Neural-network predictions for materials that may not exist (not calculations).

With ML-r2SCAN+rVV10, we obtain for double-layer HfNCl (remark: this method failed a lab check) a work of separation of 0.251 J/m².
With ML-r2SCAN+rVV10, we obtain for double-layer LiPH2O2 (remark: this method failed a lab check) a work of separation of 0.153 J/m².
Calculations on double-layer Nb2NS2 with ML-r2SCAN+rVV10 (remark: this method failed a lab check) yield a work of separation of 0.369 J/m².
Calculations on double-layer TeO2 with ML-r2SCAN+rVV10 (remark: this method failed a lab check) yield a work of separation of 0.448 J/m².
With ML-r2SCAN+rVV10, we obtain for double-layer CoSn2S2O6F6 (remark: this method failed a lab check) a work of separation of 0.347 J/m².
With ML-r2SCAN+rVV10, we obtain for double-layer AgCl (remark: this method failed a lab check) a work of separation of 0.307 J/m².
Calculations on double-layer PuHBr with ML-r2SCAN+rVV10 (remark: this method failed a lab check) yield a work of separation of 0.278 J/m².
With ML-r2SCAN+rVV10, we obtain for double-layer CrO2F2 (remark: this method failed a lab check) a work of separation of 0.248 J/m².
With ML-r2SCAN+rVV10, we obtain for double-layer CuGaP2Se6 (remark: this method failed a lab check) a work of separation of 0.279 J/m².
With ML-r2SCAN+rVV10, we obtain for double-layer Bi2O3 (remark: this method failed a lab check) a work of separation of 0.414 J/m².
Calculations on bilayer NbFe2Te2 with ML-r2SCAN+rVV10 (remark: this method failed a lab check) yield a work of separation of 0.370 J/m².
With ML-r2SCAN+rVV10, we obtain for double-layer CoSe (remark: this method failed a lab check) a work of separation of 0.380 J/m².
Calculations on the HfNCl homobilayer (parent space group 59) with ML-r2SCAN+rVV10 (remark: this method failed a lab check) yield a work of separation of 0.251 J/m².
With ML-r2SCAN+rVV10, we obtain for double-layer Ni2SbSe2 (remark: this method failed a lab check) a work of separation of 0.492 J/m².
With ML-r2SCAN+rVV10, we obtain for double-layer NbTe2 (remark: this method failed a lab check) a work of separation of 0.452 J/m².
With ML-r2SCAN+rVV10, we obtain for bilayer MnBi2Se4 (remark: this method failed a lab check) a work of separation of 0.296 J/m².
With ML-r2SCAN+rVV10, we obtain for double-layer ZrTiTe4 (remark: this method failed a lab check) a work of separation of 0.343 J/m².
With ML-r2SCAN+rVV10, we obtain for double-layer Sc2N (remark: this method failed a lab check) a work of separation of 0.417 J/m².
With ML-r2SCAN+rVV10, we obtain for bilayer Ta2AgF12 (remark: this method failed a lab check) a work of separation of 0.259 J/m².
With ML-r2SCAN+rVV10, we obtain for bilayer AgCSO3F3 (remark: this method failed a lab check) a work of separation of 0.147 J/m².
Calculations on double-layer NaAsH2O2 with ML-r2SCAN+rVV10 (remark: this method failed a lab check) yield a work of separation of 0.230 J/m².
With ML-r2SCAN+rVV10, we obtain for double-layer Tc2AgF12 (remark: this method failed a lab check) a work of separation of 0.271 J/m².
Calculations on bilayer CrO(OH) with ML-r2SCAN+rVV10 (remark: this method failed a lab check) yield a work of separation of 0.838 J/m².
With ML-r2SCAN+rVV10, we obtain for double-layer CrAg2Se4 (remark: this method failed a lab check) a work of separation of 0.347 J/m².
With ML-r2SCAN+rVV10, we obtain for double-layer InTeBr (remark: this method failed a lab check) a work of separation of 0.203 J/m².
With ML-r2SCAN+rVV10, we obtain for double-layer NbRhSe4 (remark: this method failed a lab check) a work of separation of 0.354 J/m².
With ML-r2SCAN+rVV10, we obtain for double-layer Zn2Al2Te5 (remark: this method failed a lab check) a work of separation of 0.265 J/m².
Calculations on double-layer TaCuTe3 with ML-r2SCAN+rVV10 (remark: this method failed a lab check) yield a work of separation of 0.344 J/m².
With ML-r2SCAN+rVV10, we obtain for bilayer MnGa2S4 (remark: this method failed a lab check) a work of separation of 0.298 J/m².
Calculations on double-layer SrTeO3 with ML-r2SCAN+rVV10 (remark: this method failed a lab check) yield a work of separation of 0.360 J/m².
With ML-r2SCAN+rVV10, we obtain for double-layer ZrNI (remark: this method failed a lab check) a work of separation of 0.261 J/m².